At the ML-r²SCAN with HSE06's shift level, a-(Ta$_2$O$_5$)$_{0.368}$(SiO$_2$)$_{0.529}$(Al$_2$O$_3$)$_{0.103}$ (remark: a learned potential made the glass; this method failed a lab check) shows an estimated Tauc gap of 4.99 eV.
According to ML-r²SCAN with HSE06's shift, amorphous In52Al48 oxynitride with 49% N (remark: a learned potential made the glass; this method failed a lab check) has an estimated Tauc gap of 2.34 eV.
At the ML-r²SCAN with HSE06's shift level, amorphous Bi72Sn28 oxide (remark: a learned potential made the glass; this method failed a lab check) shows an estimated Tauc gap of 3.09 eV.
At the ML-r²SCAN with HSE06's shift level, a-Sb$_{43}$Te$_{35}$S$_{22}$ (at.%) (remark: a learned potential made the glass; this method failed a lab check) shows an estimated Tauc gap of 0.84 eV.
According to ML-r²SCAN with HSE06's shift, amorphous Hf45Ag34Pb21 oxide (remark: a learned potential made the glass; this method failed a lab check) has an estimated Tauc gap of 3.11 eV.
According to ML-r²SCAN with HSE06's shift, amorphous Ga42Ge33In25 oxide (remark: a learned potential made the glass; this method failed a lab check) has an estimated Tauc gap of 3.09 eV.
At the ML-r²SCAN with HSE06's shift level, a-Si$_{0.56}$Ca$_{0.44}$O$_{0.62}$N$_{0.62}$ (remark: a learned potential made the glass; this method failed a lab check) shows an estimated Tauc gap of 4.73 eV.
At the ML-r²SCAN with HSE06's shift level, amorphous Al95Hf5 oxynitride with 32% N (remark: a learned potential made the glass; this method failed a lab check) shows an estimated Tauc gap of 4.55 eV.
According to ML-r²SCAN with HSE06's shift, a-Si$_{0.95}$Y$_{0.05}$O$_{0.36}$N$_{1.08}$ (remark: a learned potential made the glass; this method failed a lab check) has an estimated Tauc gap of 4.62 eV.
At the ML-r²SCAN with HSE06's shift level, a-(B$_2$O$_3$)$_{0.534}$(Y$_2$O$_3$)$_{0.161}$(SiO$_2$)$_{0.305}$ (remark: a learned potential made the glass; this method failed a lab check) shows an estimated Tauc gap of 6.85 eV.
At the ML-r²SCAN with HSE06's shift level, a-Hf$_{0.94}$Al$_{0.06}$O$_{1.09}$N$_{0.59}$ (remark: a learned potential made the glass; this method failed a lab check) shows an estimated Tauc gap of 3.56 eV.
At the ML-r²SCAN with HSE06's shift level, a-(Nb$_2$O$_5$)$_{0.527}$(MgO)$_{0.29}$(ZrO$_2$)$_{0.183}$ (remark: a learned potential made the glass; this method failed a lab check) shows an estimated Tauc gap of 4.28 eV.
At the ML-r²SCAN with HSE06's shift level, amorphous Hf46C30Si24 oxide (remark: a learned potential made the glass; this method failed a lab check) shows an estimated Tauc gap of 5.73 eV.
According to ML-r²SCAN with HSE06's shift, a-(Nb$_2$O$_5$)$_{0.694}$(Al$_2$O$_3$)$_{0.157}$(TiO$_2$)$_{0.148}$ (remark: a learned potential made the glass; this method failed a lab check) has an estimated Tauc gap of 4.20 eV.
According to ML-r²SCAN with HSE06's shift, a-Ge$_{21}$Sb$_{25}$Se$_{54}$ (at.%) (remark: a learned potential made the glass; this method failed a lab check) has an estimated Tauc gap of 1.06 eV.
According to ML-r²SCAN with HSE06's shift, a-(SiO$_2$)$_{0.895}$(La$_2$O$_3$)$_{0.105}$ (remark: a learned potential made the glass; this method failed a lab check) has an estimated Tauc gap of 6.58 eV.
At the ML-r²SCAN with HSE06's shift level, a-B$_{0.62}$Ca$_{0.22}$Si$_{0.16}$O$_{0.63}$N$_{0.56}$ (remark: a learned potential made the glass; this method failed a lab check) shows an estimated Tauc gap of 4.94 eV.
According to ML-r²SCAN with HSE06's shift, a-(ZrO$_2$)$_{0.675}$(Ta$_2$O$_5$)$_{0.132}$(Al$_2$O$_3$)$_{0.113}$(Y$_2$O$_3$)$_{0.079}$ (remark: a learned potential made the glass; this method failed a lab check) has an estimated Tauc gap of 5.01 eV.
According to ML-r²SCAN with HSE06's shift, a-(SnO$_2$)$_{0.588}$(GeO$_2$)$_{0.257}$(P$_2$O$_5$)$_{0.07}$(ZnO)$_{0.086}$ (remark: a learned potential made the glass; this method failed a lab check) has an estimated Tauc gap of 2.92 eV.
According to ML-r²SCAN with HSE06's shift, amorphous Sn41B33Mo26 oxide (remark: a learned potential made the glass; this method failed a lab check) has an estimated Tauc gap of 3.81 eV.
According to ML-r²SCAN with HSE06's shift, a-Ge$_{0.6}$Si$_{0.4}$O$_{0.9}$N$_{0.73}$ (remark: a learned potential made the glass; this method failed a lab check) has an estimated Tauc gap of 3.84 eV.
According to ML-r²SCAN with HSE06's shift, amorphous As34Ge22Si11Te33 (remark: a learned potential made the glass; this method failed a lab check) has an estimated Tauc gap of 0.66 eV.
At the ML-r²SCAN with HSE06's shift level, a-(ZrO$_2$)$_{0.728}$(SiO$_2$)$_{0.246}$(B$_2$O$_3$)$_{0.026}$ (remark: a learned potential made the glass; this method failed a lab check) shows an estimated Tauc gap of 5.29 eV.
According to ML-r²SCAN with HSE06's shift, amorphous B85As15 oxide (remark: a learned potential made the glass; this method failed a lab check) has an estimated Tauc gap of 6.27 eV.